compound	symmetry	system	method	remark	result
2L-BiSe3	-	-	ML-r²SCAN+rVV10	this method failed a lab check	separation work 0.335 J/m2
YScCu4	F-43m	-	ML-r2SCAN meta-GGA	without LO-TO splitting	highest Γ-point phonon frequency 244 1/cm
AgScS2	R-3m	silver-site antimony (Sb_Ag)	ML-DD-RSH-CAM	further charges may be stable	(1+/0) thermodynamic transition level above the valence band edge 1.45 eV
Lu3MnNi2O6	Amm2	-	ML-r2SCAN meta-GGA	-	formation energy per atom -2.64 eV atom⁻¹
Al8Fe5Co5Sn8	Immm	-	ML-DFT (PBEsol)	-	estimated VBM–CBM gap 0.00 eV
ZrSn2O6	P-31m	-	ML-r2SCAN meta-GGA	-	average lattice thermal conductivity κL at room temperature without isotope scattering (Boltzmann transport equation, r2SCAN) 17.8 W/(m·K)
TaIrVMn	P4mm	-	ML-r2SCAN meta-GGA	-	modulus of rigidity 87 GPa
Ru3Re on amorphous Al2O3 with 2 O/nm² between them	-	-	ML-r2SCAN meta-GGA	a learned potential made the glass	work of separation W_sep without relaxation 1.67 J/m2
BaNbRuGe2	I-4m2	-	ML-r2SCAN meta-GGA	-	formation energy per atom -0.46 eV atom⁻¹
La3O4Br	Cmcm	bromine vacancy (V_Br)	ML-HSE06 hybrid DFT	further charges may be stable	acceptor ionization energy (0/1-) 4.77 eV
double perovskite Sr2ZnMoO6	I4/m	hydrogen interstitial defect (H_i)	ML-r²SCAN with HSE06 band edges	further charges may be stable	(1+/0) thermodynamic transition level above the valence band edge 3.11 eV
Si0.21875Ge0.78125/Si0.34375Ge0.65625 on Si0.96Ge0.04(001)	-	-	ML-HSE06 + spin-orbit coupling	this method failed a lab check	valence band offset ΔEv (positive if lower in Si0.34375Ge0.65625) 0.13 eV